{"compound": "SiO2/HfO2 (amorphous, oxide dipole layer with Lu/La = 50/50)", "method": "ML-DFT (r2SCAN)", "remark": "a learned potential made the glass; this method failed a lab check; the HfO2 is largely crystalline", "threshold shift [V]": -0.449}
{"compound": "SiO2/HfO2 (amorphous, oxide dipole layer with Mg/Y = 50/50)", "method": "ML-DFT (r2SCAN)", "remark": "a learned potential made the glass; this method failed a lab check; the HfO2 is largely crystalline", "threshold shift [V]": -0.371}
{"compound": "amorphous SiO2–HfO2 dielectric stack incorporating an interlayer of neodymium oxide", "method": "ML-DFT (r2SCAN)", "remark": "a learned potential made the glass; this method failed a lab check; the HfO2 is largely crystalline", "threshold shift [V]": -0.574}
{"compound": "SiO2/HfO2 (amorphous, oxide dipole layer with Ge/Mo = 75/25)", "method": "ML-DFT (r2SCAN)", "remark": "a learned potential made the glass; this method failed a lab check; the HfO2 is largely crystalline", "threshold shift [V]": -0.145}
{"compound": "SiO2/HfO2 (amorphous, oxide dipole layer with Y/Be = 75/25)", "method": "ML-DFT (r2SCAN)", "remark": "a learned potential made the glass; this method failed a lab check; the HfO2 is largely crystalline", "threshold shift [V]": -0.304}
{"compound": "SiO2/HfO2 (amorphous, oxide dipole layer with Mg/Sc = 50/50)", "method": "ML-DFT (r2SCAN)", "remark": "a learned potential made the glass; this method failed a lab check; the HfO2 is largely crystalline", "threshold shift [V]": -0.256}
{"compound": "SiO2/HfO2 (amorphous, oxide dipole layer with Gd/Nb = 75/25)", "method": "ML-DFT (r2SCAN)", "remark": "a learned potential made the glass; this method failed a lab check; the HfO2 is largely crystalline", "threshold shift [V]": -0.305}
{"compound": "SiO2/HfO2 (amorphous, oxide dipole layer with Ag/Yb = 50/50)", "method": "ML-DFT (r2SCAN)", "remark": "a learned potential made the glass; this method failed a lab check; the HfO2 is largely crystalline", "threshold shift [V]": -0.792}